Surrogate-model predictions

ML-estimated DFT-HSE06 run on zircon-type HfSiO4, substitutional Be on the Hf site next to substitutional Y on the Hf site finished: binding energy (positive if they attract) (Be_Hf(+1) + Y_Hf(0) → Be_Hf–Y_Hf(+1)) = 1.04 eV
ML-DFT-HSE06 run on cubic CaF2, substitutional La on the Ca site next to substitutional Zn on the Ca site finished: binding energy (positive if they attract) (between neutral defects) = 1.4 eV
estimated DFT-HSE06 run on α-quartz SiO2 [P3_221], substitutional Al on the Si site next to a Si vacancy finished: binding energy (positive if they attract) (Fermi level at the conduction band's bottom) = -2.17 eV
ML-DFT-HSE06 run on baddeleyite-type HfO2, substitutional Ba on the Hf site next to a native O interstitial (remark: shallow levels aren't counted) finished: transition level above valence band (0/-2) = 1.88 eV
ML-estimated DFT-HSE06 run on β-Ga2O3 [C2/m], interstitial Cr next to interstitial Li finished: binding energy (positive if they attract) (Cr_i(0) + Li_i(+1) → Cr_i–Li_i(+1)) = 0.3 eV
ML-predicted DFT-HSE06 run on bixbyite In2O3 [Ia-3], P on O's site next to Te on O's site finished: binding energy (positive if they attract) (Fermi level at mid-gap) = 0.65 eV
estimated DFT-HSE06 run on Al2O3 [C2/m], migration of the Fe interstitial, θ-phase, charge state +2 finished: migration barrier = 0.59 eV
ML-estimated DFT-HSE06 run on cubic Y2O3 [Ia-3], vacancy of Y next to interstitial Fe (remark: shallow levels aren't counted) finished: transition level above valence band (0/-1) = 2.06 eV
ML-DFT-HSE06 run on ordered Hf0.5Zr0.5O2 [Pc], substitutional Ga on the Hf site next to a native O interstitial, an ordered alloy (remark: shallow levels aren't counted) finished: transition level above valence band (+1/-1) = 1.3 eV
ML-estimated DFT-HSE06 run on 3C-SiC [F-43m], substitutional S on the C site next to substitutional S on the C site (remark: shallow levels aren't counted) finished: transition level above valence band (+4/+3) = 1.68 eV
ML-predicted DFT-HSE06 run on m-ZrO2, substitutional Ti on the Zr site next to a Na interstitial defect (remark: shallow levels aren't counted) finished: transition level above valence band (+2/+1) = 0.3 eV
surrogate DFT-HSE06 run on InGaZnO4 [P2/m], substitutional Sr on the In site next to an O vacancy, an ordered alloy finished: binding energy (positive if they attract) (Sr_In(-1) + v_O(0) → Sr_In–v_O(-1)) = 0.18 eV
ML-DFT-HSE06 run on wurtzite GaN, substitutional Al on the Ga site next to a Fe interstitial defect (remark: shallow levels aren't counted) finished: transition level above valence band (+1/0) = 2.65 eV
ML-predicted DFT-HSE06 run on C [Fd-3m], Al on C's site next to Zn on C's site (remark: shallow levels aren't counted) finished: transition level below conduction band (+2/+1) = 5.05 eV
surrogate DFT-HSE06 run on cubic BAs [F-43m], Ti on B's site next to a vacancy of As (remark: shallow levels aren't counted) finished: transition level above valence band (+1/0) = 0.25 eV
ML-DFT-HSE06 run on MgO [Fm-3m], substitutional F on the O site next to substitutional P on the Mg site (remark: shallow levels aren't counted) finished: transition level above valence band (+4/+2) = 2.36 eV
ML-predicted DFT-HSE06 run on w-AlN, substitutional Si on the Al site next to an O interstitial defect finished: binding energy (positive if they attract) (Fermi level at the valence band's top) = -0.29 eV
ML-estimated DFT-HSE06 run on zinc-blende AlAs [F-43m], substitutional Ga on the Al site next to substitutional Mg on the Al site finished: binding energy (positive if they attract) (Fermi level at the valence band's top) = 0 eV
ML-DFT-HSE06 run on hexagonal La2O3 [P-3m1], Y on La's site next to interstitial Mn (remark: shallow levels aren't counted) finished: transition level above valence band (+1/0) = 3.53 eV
surrogate DFT-HSE06 run on zinc-blende InP [F-43m], substitutional Sn on the In site next to a Fe interstitial defect finished: binding energy (positive if they attract) (Sn_In(+1) + Fe_i(0) → Sn_In–Fe_i(+1)) = 0.04 eV
surrogate DFT-HSE06 run on tetragonal GeO2, substitutional Sb on the Ge site next to a Mn interstitial defect finished: binding energy (positive if they attract) (between neutral defects) = 0.11 eV
estimated DFT-r2SCAN run on Si [Fd-3m], vacancy-mediated Sc diffusion on the Si sublattice, diamond-cubic, charge state 0 finished: migration barrier = 2.17 eV
estimated DFT-HSE06 run on zinc-blende GaAs [F-43m], substitutional Al on the Ga site next to a Ga vacancy finished: binding energy (positive if they attract) (Al_Ga(0) + v_Ga(-1) → Al_Ga–v_Ga(-1)) = 0.06 eV
estimated DFT-HSE06 run on CdTe [F-43m], migration of the F interstitial, zinc-blende, charge state -1 finished: migration barrier = 0.91 eV